Read every value below as a machine-learned estimate of what the stated method would give, not as a calculation or measurement. Some random noise has been added.

If you need the neutral-pair binding energy for the first-neighbour pair formed by the As-on-O substitution and a single Te atom replacing O in hafnon, HfSiO4, estimated HSE06 gives 0.98 eV.
The table lists the estimated HSE06 pair binding energy (energy of the isolated neutral defects minus that of the neutral pair) for a defect pair in Si with Co on a host lattice site next to substitutional Sc on the Si site as 1.7 eV.
The estimated r2SCAN+rVV10 result for the work of separation of the Ba(110)/rock salt-type VC(110) interface with O at a dose of 9.2e14 cm^-2 (remark: this method has passed no lab check, and failed one on pairs that react) is 2.4 J/m2.
Entry for a single Br atom replacing Ge as a nearest neighbour of Hf on the Si sublattice in SiGe, ordered as zinc blende (the real alloy is random): estimated HSE06 binding energy (drop in energy from two distant neutral defects to one neutral pair) = about 2.45 eV.
